Estimates, from a fitted model

Each compound, then its ML-estimated bandgap [eV]
GdAu(SbO4)2 | 2.62
Sr0.06Ba0.94Se | 3.46
As2Nb2Nd2O7Zn2 | 1.28
Sb2WS6 | 1.37
MgH2CrO5 (C2/c, no. 15) | 2.75
BaYb2S4 | 2.43
P2H14O3N6 | 6.12
Bi2Cu0.32Se2.98O0.02 | 0.63